Q: What does ML-r2SCAN give for CaLa2Rh4Pd3 (space group No. 139)?
A: The ρλ product along the best axis is 14 ×10⁻¹⁶ Ω m².

Q: What does ML-r2SCAN give for Au5Zn4Ga (space group No. 123)?
A: The ρλ product along the best axis is 9 ×10⁻¹⁶ Ω m².

Q: What does ML-r2SCAN give for Ba2Pd4Zn3Ga (space group P2/m)?
A: The ρλ product along the best axis is 15 ×10⁻¹⁶ Ω m².

Q: What does ML-r2SCAN give for NiCuZnAu (space group No. 99)?
A: The ρλ product along the best axis is 8 ×10⁻¹⁶ Ω m².